Surrogate-model predictions

crystal	symmetry	case	theory	result
β-Ga2O3	-	Ag occupying one Ga site as a nearest neighbour of an interstitial H atom	ML-estimated HSE06	complex binding energy, Ag_Ga(-1) + H_i(+1) → Ag_Ga–H_i(0) 1.01 eV
SiGe, ordered as zinc blende (the real alloy is random)	-	Ba on Ge's site next to Mn on Ge's site	ML-predicted HSE06	binding energy of the pair in charge state +1 0.72 eV
wurtzite GaN	P63mc	nearest-neighbour configuration of the Cu interstitial and F substituting for N	ML-HSE06	stabilization energy of the pair in F_N(0) + Cu_i(+1) → F_N–Cu_i(+1) 1.27 eV
3C-SiC	-	nearest-neighbor pair of a Na atom at an interstitial site and a C atom occupying a Si site	estimated HSE06	defect-pair binding energy for C_Si(0) + Na_i(+1) → C_Si–Na_i(+1) 0.32 eV
alpha-quartz SiO2	-	P at the Si position adjacent to a vanadium interstitial	ML-HSE06	pairing energy for (P_Si-vanadium_i)••• from P_Si• + vanadium_i•• (positive means attraction) -1.81 eV
bulk 2H-MoS2	-	first-neighbour pair formed by substitutional W on the Mo site and N at an interstitial site	ML-predicted HSE06	energy released by the reaction W_Mo(0) + N_i(-1) → W_Mo–N_i(-1) 0.07 eV
rhombohedral perovskite LaAlO3	-	S on O's site next to Si on La's site	ML-predicted HSE06	pair binding energy (S_O(0) + Si_La(-1) → S_O–Si_La(-1)) 1.03 eV
monoclinic ZrO2	-	Re on Zr's site next to Sr on Zr's site	surrogate HSE06	energy gain upon Re_Zr(-1) + Sr_Zr(-2) → Re_Zr–Sr_Zr(-3) -0.14 eV
wurtzite AlN	-	P on Al's site next to a vacancy of N	estimated HSE06	binding energy (positive if they attract) (P_Al(-1) + v_N(-1) → P_Al–v_N(-2)) 3.21 eV
α-quartz GeO2	P3121	S on the O sublattice next to the Nb-on-Ge substitution	estimated HSE06	equilibrium binding energy at mid-gap 0.01 eV
monoclinic HfO2	-	1NN complex of Br at a site normally held by O with the Cd_Hf substitutional defect	surrogate HSE06	binding energy (positive if they attract) (Br_O(+1) + Cd_Hf(0) → Br_O–Cd_Hf(+1)) 1.96 eV
Hf0.5Zr0.5O2 in hafnia's polar orthorhombic form, with Hf and Zr in alternate (001) planes	-	Ta_Hf-K_i pair	estimated HSE06	fixed-charge binding energy for Ta_Hf(+1) + K_i(+1) → Ta_Hf–K_i(+2) 0.02 eV
alpha-Al2O3	R-3c	Se in place of one O atom beside Ag in place of one Al atom	ML-estimated HSE06	energy gain upon Ag_Al(+1) + Se_O(+3) → Ag_Al–Se_O(+4) 2.65 eV
bixbyite In2O3	Ia-3	Mo on In's site next to a vacancy of O	surrogate HSE06	binding energy in the neutral charge state 0.37 eV
hafnon (HfSiO4)	-	Ni_Hf substitution beside an In_Si substitution	ML-HSE06	binding energy (attraction positive) for In_Si(-1) + Ni_Hf(-2) → In_Si–Ni_Hf(-3) -0.26 eV
wurtzite ZnO	-	Be-on-Zn substitution next to one Li atom in place of a host Zn atom	ML-estimated HSE06	binding energy (positive if they attract) (between neutral defects) 0.52 eV